Estimates for ideal, clean interfaces

## film of I4/mmm Pt2Si(100) on Pm-3m Mg3NF3(100)
ML-r²SCAN+rVV10 results
remark: this method failed a lab check: work of separation
ideal work of separation: 1.3 J/m2

## film of R-3 CaSnO3(01-12) on I-42d CuGaS2(101)
ML-r²SCAN+rVV10 results
ideal work of separation: 1.1 J/m2